At the ML-DFT-r2SCAN level, the a-SiO<sub>2</sub>/a-HfO<sub>2</sub> interface with W–Ti oxide interlayer (cation ratio 75:25) (remark: a learned potential made the glass; this method failed a lab check; the HfO2 is largely crystalline) shows a V<sub>th</sub> shift of -0.191 V.
At the ML-DFT-r2SCAN level, the a-SiO<sub>2</sub>/a-HfO<sub>2</sub> interface with Cs–Ti oxide interlayer (cation ratio 50:50) (remark: a learned potential made the glass; this method failed a lab check; the HfO2 is largely crystalline) shows a V<sub>th</sub> shift of -1.132 V.
According to ML-DFT-r2SCAN, amorphous SiO2/HfO2 with an oxide layer of 75% Na and 25% Nb (remark: a learned potential made the glass; this method failed a lab check; the HfO2 is largely crystalline) has a V<sub>th</sub> shift of -1.374 V.
According to ML-DFT-r2SCAN, the a-SiO<sub>2</sub>/a-HfO<sub>2</sub> interface with Y–Po oxide interlayer (cation ratio 75:25) (remark: a learned potential made the glass; this method failed a lab check; the HfO2 is largely crystalline) has a V<sub>th</sub> shift of -0.684 V.
According to ML-DFT-r2SCAN, the a-SiO<sub>2</sub>/a-HfO<sub>2</sub> interface with Pm–Lu oxide interlayer (cation ratio 50:50) (remark: a learned potential made the glass; this method failed a lab check; the HfO2 is largely crystalline) has a V<sub>th</sub> shift of -0.400 V.
At the ML-DFT-r2SCAN level, amorphous SiO2/HfO2 with an oxide layer of 75% Mg and 25% Pm (remark: a learned potential made the glass; this method failed a lab check; the HfO2 is largely crystalline) shows a V<sub>th</sub> shift of -0.413 V.
According to ML-DFT-r2SCAN, the a-SiO<sub>2</sub>/a-HfO<sub>2</sub> interface with Ag–Nb oxide interlayer (cation ratio 75:25) (remark: a learned potential made the glass; this method failed a lab check; the HfO2 is largely crystalline) has a V<sub>th</sub> shift of -0.860 V.
According to ML-DFT-r2SCAN, the a-SiO<sub>2</sub>/a-HfO<sub>2</sub> interface with Sn–In oxide interlayer (cation ratio 75:25) (remark: a learned potential made the glass; this method failed a lab check; the HfO2 is largely crystalline) has a V<sub>th</sub> shift of -0.043 V.
According to ML-DFT-r2SCAN, amorphous SiO2/HfO2 with an oxide layer of Te (remark: a learned potential made the glass; this method failed a lab check; the HfO2 is largely crystalline) has a V<sub>th</sub> shift of -0.913 V.
At the ML-DFT-r2SCAN level, the a-SiO<sub>2</sub>/a-HfO<sub>2</sub> interface with Tl–Zr oxide interlayer (cation ratio 75:25) (remark: a learned potential made the glass; this method failed a lab check; the HfO2 is largely crystalline) shows a V<sub>th</sub> shift of -0.977 V.
At the ML-DFT-r2SCAN level, the a-SiO<sub>2</sub>/a-HfO<sub>2</sub> interface with In–Sr oxide interlayer (cation ratio 75:25) (remark: a learned potential made the glass; this method failed a lab check; the HfO2 is largely crystalline) shows a V<sub>th</sub> shift of -0.513 V.
According to ML-DFT-r2SCAN, the a-SiO<sub>2</sub>/a-HfO<sub>2</sub> interface with Be–Po oxide interlayer (cation ratio 75:25) (remark: a learned potential made the glass; this method failed a lab check; the HfO2 is largely crystalline) has a V<sub>th</sub> shift of -0.409 V.
At the ML-DFT-r2SCAN level, the a-SiO<sub>2</sub>/a-HfO<sub>2</sub> interface with Ag–Tb oxide interlayer (cation ratio 75:25) (remark: a learned potential made the glass; this method failed a lab check; the HfO2 is largely crystalline) shows a V<sub>th</sub> shift of -0.881 V.
At the ML-DFT-r2SCAN level, amorphous SiO<sub>2</sub>/HfO<sub>2</sub> with a dipole layer of Hg oxide (3.6×10¹⁴ cations/cm²) (remark: a learned potential made the glass; this method failed a lab check; the HfO2 is largely crystalline) shows a V<sub>th</sub> shift of -0.661 V.
According to ML-DFT-r2SCAN, amorphous SiO2/HfO2 with an oxide layer of 75% Cs and 25% Be (remark: a learned potential made the glass; this method failed a lab check; the HfO2 is largely crystalline) has a V<sub>th</sub> shift of -1.914 V.
At the ML-DFT-r2SCAN level, the a-SiO<sub>2</sub>/a-HfO<sub>2</sub> interface with U–Ho oxide interlayer (cation ratio 75:25) (remark: a learned potential made the glass; this method failed a lab check; the HfO2 is largely crystalline) shows a V<sub>th</sub> shift of -0.172 V.